Properties predicted by machine learning for possibly hypothetical materials.

crystal & space group & method & remark & result \\
\hline
Ca9Sb3IrBr3Cl9 & Cc & ML-HSE06 with spin-orbit coupling where it matters, averaged at 300 K, over all directions & - & avg. m_h* at the HSE06 level 0.97 m₀ \\
α-Al(111) contact on rhombohedral Ca2PI(10-14) & - & ML-r2SCAN+rVV10 with HSE06 band edges & this method failed a lab check & Schottky barrier Φ_n 0.89 eV \\